Ni2Cu2TiSe4 (space group I-42m); ML-DFT-r2SCAN; shear modulus of elasticity: 27.8 GPa
Zn0.1875Cd0.8125Se/Hg0.125Zn0.5625Cd0.1875Mg0.125Se on ZnSe0.75Te0.25(110); ML-HSE06 with spin–orbit coupling (remark: this method failed a lab check); VBO (Zn0.1875Cd0.8125Se relative to Hg0.125Zn0.5625Cd0.1875Mg0.125Se): 0.14 eV
CdHg3Te4 (space group P-43m, cubic); ML-DFT-HSE06; predicted VBM–CBM gap: 0.34 eV
SbTe2O6 (space group P-1); ML-r²SCAN+rVV10; bulk modulus B_0: 43.6 GPa
LuPt3S6 (space group Immm); ML-r²SCAN, quasi-harmonic to first order; α_V/3 at 300 K (r2SCAN): 7.5 ×10⁻⁶ K⁻¹
Ru (space group P63/mmc), dilute I solute; ML-DFT-r2SCAN; enthalpy of dissolution of the solute from its elemental form: 3.45 eV
CaSiO3 (100) (space group Im-3, cubic); ML-DFT-r2SCAN; surface energy per unit area: 0.96 J m⁻²
single-layer ZrNCl/Bi(01-12) interface; ML-r²SCAN+rVV10; work of adhesion W_adh for rigid separation: 0.25 J m⁻²
LaNbSiO6 (space group C2); ML-r²SCAN, quasi-harmonic to first order; α_V/3 at 300 K (r2SCAN): 5.2 ×10⁻⁶ K⁻¹
amorphous SiO2/HfO2 gate stack with 75% Sr–25% Mg oxide dipole layer; ML-DFT-r2SCAN (remark: a learned potential made the glass; this method failed a lab check; the HfO2 is largely crystalline); change in threshold voltage: -1.007 V
Ti12BiH2N3 (space group Fddd), (110) surface; ML-DFT-r2SCAN; surface energy per unit area: 1.88 J m⁻²
Au(111) bonded to Mg-ended KMgF3(001); ML-r²SCAN+rVV10 with HSE06 band edges; Φ_Bn: 5.48 eV
melt-quenched amorphous Co0.82Nb0.12Si0.06; ML-DFT-r2SCAN (remark: a learned potential made the glass; the modulus is about 15% above a fully relaxed glass's); E: 162 GPa
glassy Y0.49Si0.43La0.08O1.71; ML-DFT-r2SCAN (remark: a learned potential made the glass); per-atom formation energy: -3.45 eV per atom
ScBaON (100) (space group P4/nmm, tetragonal); ML-DFT-r2SCAN; surface energy per unit area: 0.89 J m⁻²
RhAc2O2 (107) (space group I4/mmm, tetragonal); ML-DFT-r2SCAN; surface energy per unit area: 0.79 J m⁻²
P-4m2 AlInP2(112) [zincblende (110)] on Fd-3m Ge(110); ML-r²SCAN+rVV10 with HSE06 band edges; VBO (AlInP2 relative to Ge): -1.29 eV
MnGaO4 (space group P3m1); ML-DFT-r2SCAN; enthalpy of formation: -1.59 eV per atom
amorphous Hf32Se64Te4; ML-r²SCAN+rVV10 (remark: a learned potential made the glass); E: 45.3 GPa
amorphous Zn59Ta26B9Mg6 oxide; ML-r²SCAN+rVV10 (remark: a learned potential made the glass); E: 91 GPa
Hf2ON2 (space group P21/m, monoclinic); ML-DFT-r2SCAN; shear modulus of elasticity: 101 GPa
PaMn2Li3Se6 (11-1) (space group C2/m, monoclinic), from the bulk band edges; ML-DFT-r2SCAN; ionisation energy: 5.12 eV
glassy Ga0.12Ge0.31Sb0.19Te0.26Se0.12; an ML model of a learned potential; density: 5.32 g/cm³
Ga2MgCl8 (311) (space group C2/m, monoclinic); ML-r²SCAN+rVV10; surface energy per unit area: 0.13 J m⁻²